# Estimates from a network trained on simulations for known or invented materials

[ML-PBEsol] Sm5Ge3C (P63/mcm): K0 = 71 GPa
[ML-r2SCAN] Na3FeN2 (Cmce, no. 64): K0 = 61 GPa
[ML-r2SCAN] Y5InAl4 (P4/mmm, no. 123): K0 = 65 GPa
[ML-r2SCAN] Tl8Se8O27 (P-4m2, no. 115): K0 = 28.8 GPa
[ML-r2SCAN] YSc2NbB6 (P-3m1): K0 = 179 GPa
[ML-PBEsol] Zr2Nb2C3 (R-3m, no. 166): K0 = 231 GPa
[ML-r2SCAN] La2Hf6Al3WN15 (Pnma): K0 = 196 GPa
[ML-r2SCAN] V3Ru4Si (R-3m, no. 166): K0 = 270 GPa
[ML-r2SCAN] Cu2Si3B3W2 (Cmcm, no. 63): K0 = 224 GPa
[ML-r2SCAN] CaY2Si2S8 (Cc, no. 9): K0 = 45.5 GPa
[ML-r2SCAN+rVV10] NaAsS2 (Cc, no. 9): K0 = 22.3 GPa
[ML-r2SCAN] PrNi4P2 (P4, no. 75): K0 = 159 GPa
[ML-r2SCAN+rVV10] SrGe3Te4 (Pm, no. 6): K0 = 31.0 GPa
[ML-r2SCAN] TaGa2 (P63/mmc): K0 = 155 GPa
[ML-r2SCAN] MgCd(AsO4)(OH) (Pnnm): K0 = 84 GPa
[ML-r2SCAN+rVV10] H8C7O6 (P-1, no. 2): K0 = 18.7 GPa
[ML-r2SCAN] Ti2Ni3Rh3 (Pmmm): K0 = 228 GPa
[ML-r2SCAN+rVV10] CsHf2P3 (P-3m1, no. 164): K0 = 71 GPa
[ML-r2SCAN+rVV10] Ba18Si8CSe3O5 (R-3, no. 148): K0 = 41.5 GPa
[ML-r2SCAN] Mg6Zr7Tc(GaO3)14 (R-3, no. 148): K0 = 189 GPa
[ML-r2SCAN] Y6Al2Sb (Immm, no. 71): K0 = 56 GPa
[ML-r2SCAN] NbTa4B6 (Cmmm): K0 = 304 GPa
[ML-r2SCAN] In5PoSi2 (I4/mcm, no. 140): K0 = 42.2 GPa
[ML-r2SCAN] La4TiCu3As5 (R3m, no. 160): K0 = 85 GPa
[ML-r2SCAN] Sc3PdCu2Mg3 (P-62m): K0 = 77 GPa
[ML-r2SCAN+D4] BaIn (I4/mmm, no. 139): K0 = 24.7 GPa
[ML-r2SCAN+rVV10] SbC2 (Pbam, no. 55): K0 = 60 GPa
[ML-r2SCAN] Co5Ni6Ir (Immm): K0 = 221 GPa
[ML-r2SCAN+rVV10] Cu4NiS4 (I-42m, no. 121): K0 = 97 GPa
[ML-r2SCAN] Hg2Ta2O7 (Pbam): K0 = 156 GPa
[ML-r2SCAN+U] Sr4Nb9V2CuO30 (R-3m, no. 166): K0 = 166 GPa
[ML-r2SCAN] La6BiS4 (Cmcm): K0 = 68 GPa